Surrogate-model predictions for materials that may not exist:

KLiMgTe2 (space group I-4m2), N on Te's site
functional: ML-r²SCAN+rVV10 with HSE06 band edges
remark: further charges may be stable
transition level above valence band (0/-1): 0.9 eV

amorphous Se22Te78
functional: ML-DFT-r2SCAN
remark: a learned potential made the glass
static dielectric constant: 34

In₂SeCl₂F₈ (space group Imma)
functional: ML-r²SCAN+rVV10
remark: without LO-TO splitting
highest zone-center phonon frequency: 645 cm⁻¹

Ni5GaAl2 (space group Cmmm)
functional: ML-DFT-r2SCAN
formation energy: -0.5 eV per atom

copper niobium selenide (100) [P4̄3m] covered by Ba₂ZnO₃(001) [C2/c]
functional: ML-r²SCAN+rVV10 with HSE06 band edges
valence offset (film less substrate): -0.7 eV

SrCa2BiN3 (space group P21/m)
functional: ML-DFT-r2SCAN
formation energy: -0.8 eV per atom

InAl₂F₉ (space group P3̄c1)
functional: ML-DFT-r2SCAN
mean electron effective mass: 0.6 electron masses

AgAl3As2Te2 (space group P-4m2), Te on As's site
functional: ML-r²SCAN with HSE06 band edges
remark: further charges may be stable
transition level above valence band (+1/0): 1.5 eV